Surrogate-model predictions

When Li_Ga–Ge_In in InGaZnO4 [P2/m] (alloy in an ordered configuration) is calculated with ML-estimated HSE, the Eb (n-type limit, EF = Ec, isolated defects minus complex) is 0.76 eV.

We ran ML-predicted HSE on K_i–F_Si in 4H-SiC and found that its Eb (neutral defects, isolated defects minus complex) is 2.98 eV.